| crystal | space group | functional | remark | result |
|---|---|---|---|---|
| InAs/In0.4375Ga0.5625As heterostructure, (001) orientation, at the in-plane lattice constant of In0.875Al0.125As | - | ML-HSE06 with spin–orbit coupling | this method failed a lab check | electron barrier from InAs into In0.4375Ga0.5625As 0.11 eV |
| tetragonal AgGa3Sb2Ni2 | P-4m2 | ML-HSEsol | - | estimated E_gap 0.00 eV |
| I4/mmm Ba2HfS4(001) on P-3m1 SrMg2As2(0001) | - | ML-r2SCAN+rVV10 | this method failed a lab check | work of separation W_sep 0.69 J/m2 |
| orthorhombic Co3Pt | Amm2 | ML-r2SCAN | - | G 93 GPa |
| trigonal La6AgIn3Se14 | P3 | ML-r2SCAN | - | G 22.0 GPa |
| tetragonal CuGa2AsSe2 | I-4m2 | ML-HSE06 | - | estimated E_gap 0.88 eV |
| stack with a mixed oxide of polonium (75%) and strontium (25%) between amorphous SiO2 and amorphous HfO2 | - | ML-r2SCAN | a learned potential made the glass; this method failed a lab check; the HfO2 is largely crystalline | V_th shift -0.943 V |
| monoclinic V2PPd6S4 | Cc | ML-r2SCAN | - | estimated E_gap 0.00 eV |